# ML estimates for possibly hypothetical materials (not first-principles results)

Calculations on TiNbSi4 (space group C2/m) with ML-DFT (r2SCAN) yield a cohesive energy per atom with spin-orbit coupling (SOC) of 5.41 eV atom⁻¹.
With ML-r2SCAN+rVV10, we obtain for CaCsBiO (space group P4/nmm) an atomisation energy per atom of 3.73 eV atom⁻¹.